Surrogate-model predictions

Formula, Symmetry, Case, Theory, Remark, Result
CdTe, -, "Hf interstitial in charge state +4, zinc-blende", ML-estimated HSE06, -, diffusion barrier 1.47 eV
diamond cubic Si, Fd-3m, first-neighbour pair formed by the Ag_Si substitutional defect and one F atom in an interstitial position, estimated HSE06, -, binding energy of the 0 complex 1.11 eV
rutile TiO2, P42/mnm, Ba on Ti's site next to Zr on Ti's site, surrogate HSE06, -, binding energy (positive if they attract) (Fermi level at the host's own trapped hole's level) -0.01 eV
MgO, Fm-3m, 1NN complex of substitutional Te on the O site with C substituting for O, ML-predicted HSE06, shallow levels aren't counted, thermodynamic -1/-2 level above the valence band 4.5 eV
monoclinic ZrO2, P21/c, aluminum in place of one zirconium atom next to lutetium in place of one zirconium atom, ML-estimated HSE06, -, binding energy at E_F = mid-gap 0.01 eV
monoclinic HfO2, P21/c, 1NN complex of the O_Hf substitutional defect with the Hf vacancy, ML-predicted HSE06, -, complex binding energy for total charge -2 1.58 eV
"hafnon, HfSiO4", -, one Sc atom in place of a host Hf atom adjacent to La occupying one Hf site, ML-predicted HSE06, shallow levels aren't counted, 0/-1 thermodynamic level (from VBM) 0.71 eV
zinc-blende GaAs, -, Hf on Ga's site next to interstitial F, ML-estimated HSE06, -, binding energy for all-neutral constituents 1.92 eV
SiC, -, "N interstitial [+3], 4H", estimated r2SCAN, -, migration energy 1.63 eV
diamond-cubic Ge, -, Te at a site normally held by Ge and F at an interstitial site on neighbouring sites, ML-predicted HSE06, -, binding energy (Fermi level at the valence band's top) 0.55 eV
InGaZnO4, P2/m, "Al on Zn's site next to Ca on In's site, an ordered alloy", surrogate HSE06, -, binding energy (positive if they attract) (Al_Zn(+1) + Ca_In(0) → Al_Zn–Ca_In(+1)) 0.07 eV
rutile SnO2, -, La_Sn-N_O complex, surrogate HSE06, -, binding energy (positive if they attract) (La_Sn(-1) + N_O(+2) → La_Sn–N_O(+1)) 1.54 eV
wurtzite ZnO, -, complex of substitutional As on the O site and the Ga_Zn substitutional defect at nearest-neighbour separation, ML-predicted HSE06, shallow levels aren't counted, thermodynamic +1/0 level above the valence band 0.91 eV
wurtzite BeO, -, Cu atom at an interstitial site beside a B_Be substitution, surrogate HSE06, shallow levels aren't counted, thermodynamic charge transition level (-3/-4) from the valence band 8.98 eV
SnO, -, "Ge_int, q = +4, tetragonal", ML-predicted HSE06, -, migration barrier 1.12 eV
zinc-blende BAs, -, In_B substitutional defect immediately neighbouring one Cu atom in an interstitial position, ML-HSE06, shallow levels aren't counted, transition level above valence band (+1/-1) 1.71 eV